Surrogate-model predictions

α-quartz SiO2, nearest-neighbor pair of an extra, interstitial fluorine atom and scandium in place of one silicon atom by surrogate HSE06 (remark: shallow levels aren't counted) → E(-1/-2) − E_VBM 3.43 eV
wurtzite ZnO in P63mc, Al at a site normally held by Zn with the N_O substitutional defect as its nearest neighbour by surrogate HSE06 (remark: shallow levels aren't counted) → transition level above valence band (+1/0) 0.57 eV